# Neural-network predictions for possibly hypothetical materials (not first-principles results)

ML-r2SCAN+D3 gives amorphous Te0.6Si0.22Se0.18 (remark: a learned potential made the glass) a formation energy E_f of -0.03 eV/atom.
ML-r²SCAN gives amorphous yttrium silicon lanthanum oxynitride (Y0.51Si0.43La0.06O1.541N0.116) (remark: a learned potential made the glass) a formation energy E_f of -3.30 eV/atom.
ML-r2SCAN+D3 gives amorphous Ge41Si20Se22Te17 (remark: a learned potential made the glass) a formation energy E_f of -0.01 eV/atom.
ML-r2SCAN+D3 gives amorphous As15Sb85 (remark: a learned potential made the glass) a formation energy E_f of -0.01 eV/atom.